Estimated by a model fitted to DFT

Crystal  Theory  Remark  W_sep [J/m^2]
Fm-3m Au(100) on R-3m Bi4Se3(0001)  ML-estimated r2SCAN+rVV10  -  1.12
Fm3̄m Rh(111)/Pm3̄m NiAl(110) interface  ML-estimated r2SCAN+rVV10  -  4.76
Pnma TiSi(001)/Pm3̄m TiTc(111) interface  ML-estimated r2SCAN+rVV10  -  4.32
P6₃/mmc V₂AlC(0001)/P6/mmm YCu₅(0001) interface  ML-estimated r2SCAN+rVV10  -  4.55
P6₃/mmc PtSn(101̄0)/Pm3̄m LaMg(110) interface  ML-estimated r2SCAN+rVV10  -  2.75
C2/c Cu₆Sn₅(001)/Fm3̄m Au(110) interface  ML-estimated r2SCAN+rVV10  -  2.32
R32 Ni₃S₂(101̄1)/Pm3̄m RbMnF₃(100) interface  ML-estimated r2SCAN+rVV10  this method failed a lab check: work of separation  0.77
Nb(110) on top of rock salt-structured NbC(110)  ML-estimated r2SCAN+rVV10  this method has passed no lab check, and failed one on pairs that react  5
P6₃mc BeO(101̄0)/Fm3̄m CsH(100) interface  ML-estimated r2SCAN+rVV10  -  0.59
Pnma Nb₂C(100)/Pnnm RuSb₂(010) interface  ML-estimated r2SCAN+rVV10  this method failed a lab check: work of separation  2.37
P6₃/mmc Mg(0001)/Fm3̄m LaSb(100) interface  ML-estimated r2SCAN+rVV10  -  0.9
Im-3m Fe(110) on Fd-3m ZrMo2(100)  ML-estimated r2SCAN+rVV10  -  4.16
C2/m NbSb2(20-1) on P4/mmm TaRu(101)  ML-estimated r2SCAN+rVV10  -  3.16
P3₁21 IrGe₄(0001)/R3̄ CaSnO₃(011̄2) interface  ML-estimated r2SCAN+rVV10  this method failed a lab check: work of separation  1.32
Fm-3m TaC(100) on I4/mmm Ca4P2O(001)  ML-estimated r2SCAN+rVV10  this method failed a lab check: work of separation  0.85
P4̄3m Cu₃VS₄(110)/Pna2₁ ZnSiN₂(010) interface  ML-estimated r2SCAN+rVV10  -  1.06
Pmn2₁ WTe₂(001)/Fm3̄m Rb₂O(110) interface  ML-estimated r2SCAN+rVV10  this method failed a lab check: work of separation  0.48
I4₁/amd Mo₂N(101)/P6̄m2 WC(112̄0) interface  ML-estimated r2SCAN+rVV10  -  5.46
Pnma TiB(001) on F-43m InAs(100)  ML-estimated r2SCAN+rVV10  this method failed a lab check: work of separation  2.74
Pnma Sr₂Ge(010)/P3̄m1 HfS₂(0001) interface  ML-estimated r2SCAN+rVV10  -  1.06
Fd3̄m PrPt₂(110)/C222₁ Y₃TaO₇(100) interface  ML-estimated r2SCAN+rVV10  this method failed a lab check: work of separation  2.21
P4₂/mnm MgF₂(110)/F4̄3m LiZnN(100) interface  ML-estimated r2SCAN+rVV10  -  0.6
Fddd TiSi2(001) on P4/mmm Ba2Nb5O9(001)  ML-estimated r2SCAN+rVV10  -  1.82
P21/m ZrTe3(10-1) on I41/amd Mo2N(101)  ML-estimated r2SCAN+rVV10  -  2.56